Estimates, from a fitted model

For each compound: ML-estimated modulus of compression [GPa]; ML-estimated atomic volume [Å³ per atom]; ML-estimated hardness H [gigapascals]
Fe₀.₈₉₂₅Cs₀.₁₅₇₅S 32.8 20.8 2.25
Zn₀.₉₅Cd₀.₀₅In₂Te₄ 30.8 32.9 1.67
AgLuSe2 (R-3m) 59 23.8 1.35
ZnCo₂O₃ 167 10.00 5.6
NdCuClO₂ 74 16.12 3.77
NaH₃Ir₂I₆ 14.8 28.3 1.02
Pd(BrO₃)₂ 19.6 15.00 2.34
Mn₃Cu₀.₆₂Ge₀.₃₈N₀.₈₆ 135 11.97 7.7